Estimates, from a fitted model

# ML-estimated bulk modulus [gigapascals]; ML-estimated Youngs modulus [GPa]
Co2 Ge8 Nd6 O27, 127 120
Zr1.2Sc0.8FeMo3, 172 160
La1 Rb1 Sn1, 23.0 31
Fe1 Ru1 Sb1, 155 170
B1 O4 V1, 34.4 75
Mo1 O6 Zr3, 181 210
Ce1 N2 Ni1, 164 210
C3 Ca3 Lu1 N7, 84 80